* Cr3Se (Cmcm): ML-r2SCAN elastic constant (C11) 116 GPa
* MgPd4Si (F-43m): ML-r2SCAN elastic constant (C11) 179 GPa
* AlCa2SrZn (Imm2): ML-r2SCAN elastic constant (C11) 50 GPa
* Sn(OH)Cl3·3H2O (P21/c): ML-r2SCAN+rVV10 elastic constant (C11) 30 GPa